* Pd(111)/KCl(110) interface: ML-r²SCAN+rVV10 (remark: this method failed a lab check) work of separation 0.61 J/m²
* Pd(111)/NaTaO3(010) interface: ML-r²SCAN+rVV10 (remark: this method failed a lab check) work of separation 0.74 J/m²
* Sb(0001)/NbSi2(0001) interface: ML-r²SCAN+rVV10 (remark: this method failed a lab check) work of separation 1.20 J/m²
* Pb(001)/Ta-terminated tungsten carbide-type TaN(0001) interface: ML-r²SCAN+rVV10 (remark: this method failed a lab check) work of separation 2.75 J/m²
* Cu3Au(111)/VN(001) interface: ML-r²SCAN+rVV10 (remark: this method failed a lab check) work of separation 1.69 J/m²
* CuZn(110)/N-terminated Ta2N(0001) interface: ML-r²SCAN+rVV10 (remark: this method failed a lab check) work of separation 1.69 J/m²
* Pb(111)/MoB(112) interface: ML-r²SCAN+rVV10 (remark: this method failed a lab check) work of separation 1.68 J/m²
* Ir(001) on ZnTiO3(0001) (ilmenite structure): ML-r²SCAN+rVV10 (remark: this method failed a lab check) work of separation 1.34 J/m²